Estimates for ideal, clean interfaces

P-31m Ta2N(0001) on Pm-3m HoHg(110); estimated r2SCAN+rVV10; work of separation per unit area: 3.39 J/m²
P6₃/mmc Ru(101̄1)/P3̄m1 NiTe₂(0001); estimated r2SCAN+rVV10; work of separation per unit area: 2.45 J/m²
I4/mmm WSi₂(001)/Pm3̄m ThRh₃(100); estimated r2SCAN+rVV10; work of separation per unit area: 5.61 J/m²
F4̄3m GaAs(110)/R3̄m NaInSe₂(101̄4); estimated r2SCAN+rVV10; work of separation per unit area: 0.5 J/m²
Fm3̄m Na₂Se(110)/P4₂/mnm MgTa₂O₆(101); estimated r2SCAN+rVV10; work of separation per unit area: 0.73 J/m²
P-3m1 SrMg2N2(0001) on P63/mmc K3Sb(10-10); estimated r2SCAN+rVV10; work of separation per unit area: 0.37 J/m²
Pm3̄m SrHg(100)/Pnma Sb₂S₃(100); estimated r2SCAN+rVV10 (remark: this method failed a lab check: work of separation); work of separation per unit area: 1.85 J/m²
P6₃/mcm Y₅Ge₃(0001)/Pmmn Cu₃Al(001); estimated r2SCAN+rVV10; work of separation per unit area: 2.48 J/m²